According to ML-r2SCAN+rVV10, cesium rubidium potassium iodide (CsRb2KI4) (P2/m) has a hole effective mass of 2.75 m_0.
At the ML-r2SCAN meta-GGA level, HgMnGa4S8 (P-4) shows a hole effective mass of 4.4 m_0.
At the ML-r2SCAN+rVV10, without spin-orbit coupling, averaged at 300 K, over all directions level, KGePt2S4Cl15 (Pna21) shows an avg. mh* of 11.1 m_0.
According to ML-r2SCAN+rVV10, K2Y2TeSe6 (C2/m) has a hole effective mass of 1.43 m_0.
According to ML-r2SCAN meta-GGA, cesium sodium ruthenium hydride (Cs2NaRuH6) (P-3m1) has a hole effective mass of 30.7 m_0.
According to an ML model of a calculation of effective masses (r2SCAN on HSE06's structure, without spin-orbit coupling), sodium titanium oxide (Na4TiO4) (P-1) has an avg. mh* of 14.6 m_0.
At the ML-r2SCAN+rVV10 level, mercury beryllium telluride (HgBeTe2) (Pnma) shows a hole effective mass of 0.47 m_0.
At the ML-r2SCAN meta-GGA level, zirconium tungsten nitride (Zr3WN6) (P4mm) shows a hole effective mass of 0.94 m_0.
At the ML-r2SCAN meta-GGA level, CaB2S4 (Cc) shows a hole effective mass of 1.86 m_0.
At the ML-r2SCAN meta-GGA level, TmCr3SbPbO13 (P-1) shows a hole effective mass of 7.4 m_0.
According to ML-r2SCAN+rVV10, Ba4Te3S (R-3m) has a hole effective mass of 0.77 m_0.
At the ML-r2SCAN+rVV10 level, Cs4TeSe (P4/mmm) shows a hole effective mass of 3.4 m_0.
According to ML-r2SCAN+U, Ba5Ca6LuOsO15 (Fm-3m) has a hole effective mass of 6.2 m_0.
At the ML-r2SCAN+rVV10 level, lithium indium sulfide (LiInS2) (R-3m) shows a hole effective mass of 0.94 m_0.
According to ML-r2SCAN+U, barium neptunium indium oxide (Ba2NpInO6) (C2/m) has a hole effective mass of 8.3 m_0.
According to ML-r2SCAN meta-GGA, KVO2(OH)2 (P212121) has a hole effective mass of 15.4 m_0.
According to ML-r2SCAN+rVV10, C9H11NSe5 (P21) has a hole effective mass of 4.5 m_0.
At the ML-r2SCAN+rVV10 level, KRb2ThAuI2Cl6 (P-31c) shows a hole effective mass of 5.4 m_0.
At the ML-r2SCAN meta-GGA level, potassium thallium iridium fluoride (KTlIrF6) (P-31c) shows a hole effective mass of 11.3 m_0.
According to ML-r2SCAN meta-GGA, calcium gallium selenide (CaGa2Se4) (Fddd) has a hole effective mass of 0.77 m_0.
At the ML-r2SCAN meta-GGA level, Li2PdHgF8 (C2/m) shows a hole effective mass of 3.9 m_0.
At the ML-r2SCAN+rVV10 level, Cs12Ca4Si3Se2S14 (P2_12_12_1) shows a hole effective mass of 12.3 m_0.
According to ML-r2SCAN+U, vanadium zinc iron fluoride (V3Zn4FeF24) (Cc) has a hole effective mass of 26.8 m_0.
At the ML-r2SCAN+rVV10 level, K5CaGdCl10 (P21/m) shows a hole effective mass of 8.6 m_0.
According to ML-r2SCAN+rVV10, cesium magnesium chloride (Cs2MgCl4) (Pnma) has a hole effective mass of 3.7 m_0.
According to ML-r2SCAN+U, In2H3MoO4 (Pnnm) has a hole effective mass of 4.2 m_0.
At the ML-r2SCAN meta-GGA level, CsLiF2 (C2/c) shows a hole effective mass of 10.3 m_0.
At the ML-r2SCAN+rVV10 level, Rb3SbSe4 (I2_13) shows a hole effective mass of 3.6 m_0.
According to ML-HSE06 with spin-orbit coupling where it matters, averaged at 300 K, over all directions, CaBe4Se2S3 (Imm2) has a direction-averaged hole mass from HSE06 of 0.60 m_0.
At the ML-r2SCAN meta-GGA level, K2Ga2O(BO3)2 (C2/m) shows a hole effective mass of 12.6 m_0.
According to ML-r2SCAN+U, lanthanum aluminum molybdenum oxide (La3Al2MoO9) (P-3m1) has a hole effective mass of 3.4 m_0.
According to ML-r2SCAN meta-GGA, sodium lithium oxide (NaLi3O2) (Imma) has a hole effective mass of 2.55 m_0.